Surrogate-model predictions

Task: estimate the ML-HSE06 result for the nearest-neighbour configuration of Sn at a site normally held by Ge and one Al atom in place of a host Ge atom in rutile GeO2 (remark: shallow levels aren't counted).
Answer: transition level above valence band (0/-1) 0.3 eV

Q: What does ML-estimated HSE06 give for the Mo_Ga-V_O complex in β-Ga2O3 (remark: shallow levels aren't counted)?
A: The +1/0 charge-state transition energy above the VBM is 3.04 eV.

Task: estimate the ML-predicted HSE06 result for Ta in place of one Mo atom beside Re in place of one Mo atom in bulk 2H-MoS2.
Answer: binding energy at E_F = mid-gap 0.36 eV

Task: estimate the ML-predicted HSE06 result for the first-neighbour pair formed by the Ag_Si substitutional defect and the Fe_Si substitutional defect in diamond cubic Si.
Answer: binding energy with the Fermi level at the valence band's top 0.95 eV

Task: estimate the ML-predicted HSE06 result for substitutional Li on the Hf sublattice paired with an extra, interstitial Na atom in polar orthorhombic HfO2.
Answer: fixed-charge binding energy (q = +2) 0.69 eV

Task: estimate the ML-predicted HSE06 result for the As-on-C substitution immediately neighbouring Mn at an interstitial site in cubic diamond (C).
Answer: binding energy (positive if they attract) (between neutral defects) 2.45 eV

Q: What does ML-predicted HSE06 give for Sc on Si's site next to Sr on Si's site in α-quartz SiO2 (P3221) (remark: shallow levels aren't counted)?
A: The 0/-1 ionization level above the VBM is 2.14 eV.

Task: estimate the ML-predicted HSE06 result for K substituting for In next to the Ca-on-In substitution in bixbyite In2O3.
Answer: fixed-charge binding energy for Ca_In(-1) + K_In(0) → Ca_In–K_In(-1) 0.77 eV